Ga6 Ni1 Pt5 [Cmmm] by ML-DFT-r2SCAN -> modulus of hydrostatic compression 176 GPa
TiAu3Zn [C2/m] by ML-DFT-r2SCAN -> lowest free-carrier plasma energy 2.48 eV
In1 Mg1 Tm1 [P2_12_12_1] by ML-DFT-r2SCAN -> average volume per atom 24.8 Å3/atom
Ag3 Al1 Zn7 [P3m1] by ML-DFT-r2SCAN -> hyperbolic bandwidth 0.000 eV
H2 In2 Na2 S7 Si2 [I-42m], temperature: 300 K by ML-DFT-r2SCAN -> anharmonic phonon linewidth as a percentage of phonon frequency (weighted by heat capacity) 5.69
trigonal HfS2(0001) on top of hexagonal Ru7B3(0001) by ML-r2SCAN+rVV10 -> minimum distance across the interface d_min 2.30 Å
Pb5Zr4GeO15 [Cm] by ML-DFT-r2SCAN -> cohesive energy E_c including the spin-orbit interaction 5.58 eV per atom
yttrium oxyselenide (Y2O2Se) [I4/mmm] by ML-DFT-r2SCAN -> centroid of the phonon DOS 271 cm-1
Ga2 Ni6 Tb3 [Im-3m] by ML-DFT-r2SCAN -> absorption cross section per unit volume of a small sphere in water from 700 to 1350 nm 3.63 μm²/μm³
Ge2 Hf1 V2 [R-3m] by ML-DFT-r2SCAN -> crystal binding energy relative to isolated atoms 5.19 eV per atom
rhombohedral Ni3Se2(10-11) on top of tetragonal CoF2(100) by ML-r2SCAN+rVV10 -> interface dipole -0.80 eV
Fe2 Ir9 Zn1 [P4/mmm] by ML-DFT-r2SCAN -> interconnect figure of merit ρλ 10.9 ×10⁻¹⁶ Ω m²